# Output of a DFT surrogate for possibly hypothetical materials (not simulated directly)

Q: What does ML-r2SCAN give for Mn2CaF6 (211) (space group P42/mnm) (from the bulk band edges)?
A: The ionization potential is 6.1 eV.

Q: What does ML-HSE06 give for GaSi2O8As (02-21) (space group P32) (from the bulk band edges)?
A: The ionization potential is 9.8 eV.

Task: estimate the ML-r2SCAN+U result for Cr3P2O8 (100) (space group P-1) (from the bulk band edges).
Answer: ionization potential 5.2 eV

Q: What does ML-r2SCAN+rVV10 give for the (20-1) surface of Bi2GaS4Cl (space group C2/m) (from the bulk band edges)?
A: The ionization potential is 6.9 eV.

Task: estimate the ML-HSE06 result for ordered Ba0.8Ca0.2O (310) (space group I4/m) (from the bulk band edges).
Answer: ionization potential 3.8 eV

Q: What does ML-r2SCAN give for Mn2TiBa5O8 (10-10) (space group P-3) (from the bulk band edges)?
A: The ionization potential is 2.3 eV.

Task: estimate the ML-HSE06 result for TcGa15ON15 (100) (space group P-1) (from the bulk band edges).
Answer: ionization potential 5.1 eV

Q: What does ML-HSE06 give for AuAgF4 (112) (space group I4/mcm) (from the bulk band edges)?
A: The ionization potential is 8.5 eV.

Q: What does ML-r2SCAN give for NiScSb (110) (space group F-43m) (from the bulk band edges)?
A: The ionization potential is 4.0 eV.

Q: What does ML-r2SCAN give for Pb3Ti4Hf2Sr3O18 (01-18) (space group R3m) (from the bulk band edges)?
A: The ionization potential is 5.6 eV.

Q: What does ML-HSE06 give for Ti3Mn5Ca7SrO22 (1-10) (space group P1) (from the bulk band edges)?
A: The ionization potential is 4.9 eV.

Task: estimate the ML-HSE06 result for Be5K2As4 (131) (space group Cmcm) (from the bulk band edges).
Answer: ionization potential 4.1 eV

Task: estimate the ML-r2SCAN result for ZrCaGeO5 (110) (space group C2/c) (from the bulk band edges).
Answer: ionization potential 7.5 eV

Q: What does ML-r2SCAN give for Al2ZnSiN4 (101) (space group I-4) (from the bulk band edges)?
A: The ionization potential is 6.3 eV.

Q: What does ML-r2SCAN+rVV10 give for Cr3CoMg2S8 (01-18) (space group R-3m) (from the bulk band edges)?
A: The ionization potential is 6.0 eV.

Task: estimate the ML-r2SCAN+rVV10 result for ordered Mg0.5Cd0.5Se (110) (space group I-42d) (from the bulk band edges).
Answer: ionization potential 6.3 eV

Task: estimate the ML-r2SCAN result for the (21-34) surface of Y6SO12 (space group R-3) (from the bulk band edges).
Answer: ionization potential 5.5 eV

Task: estimate the ML-r2SCAN result for CaTiP2O8 (130) (space group C2/c) (from the bulk band edges).
Answer: ionization potential 8.3 eV

Task: estimate the ML-HSE06 result for the (001) surface of SrLaAgSe3 (space group P21/m) (from the bulk band edges).
Answer: ionization potential 5.4 eV

Task: estimate the ML-HSE06 result for RhCuF5 (001) (space group C2/c) (from the bulk band edges).
Answer: ionization potential 8.8 eV

Q: What does ML-r2SCAN give for the (001) surface of Ag2AsO3F (space group C2/c) (from the bulk band edges)?
A: The ionization potential is 6.6 eV.

Q: What does ML-r2SCAN give for Bi2RhCoHf2 (001) (space group Pm) (from the bulk band edges)?
A: The ionization potential is 4.0 eV.

Q: What does ML-HSE06 give for the (-121) surface of Na4TeO5 (space group P-1) (from the bulk band edges)?
A: The ionization potential is 6.2 eV.

Q: What does ML-r2SCAN give for RhAc3O6 (21-34) (space group R-3) (from the bulk band edges)?
A: The ionization potential is 3.2 eV.